Neural-network predictions for real and hypothetical materials (not first-principles results):

Calculations on a neutral vacant N site (Vac_N) in BaGeN2 (Cmce, #64) (N-rich) with ML-r²SCAN yield a unrelaxed formation energy of 2.6 eV.